Surrogate-model predictions

ML-predicted HSE gives a complex of a native Zr interstitial and substitutional Ti on the Zr site in monoclinic ZrO2 (No. 14) (remark: shallow levels aren't counted) a transition level below conduction band (+3/+2) of 1.92 eV.
ML-HSE gives a complex of a native Hf interstitial and substitutional Y on the Hf site in m-HfO2 a binding energy (positive if they attract) (Y_Hf(-1) + Hf_i(+2) → Y_Hf–Hf_i(+1)) of 0.79 eV.
ML-predicted HSE gives As on Al's site next to Li on Al's site in α-Al2O3 (R-3c) (remark: shallow levels aren't counted) a transition level above valence band (0/-2) of 4.75 eV.
ML-estimated HSE predicts that a complex of a native O interstitial and a F interstitial in wurtzite ZnO (remark: shallow levels aren't counted) has a transition level above valence band (+1/0) of 0.97 eV.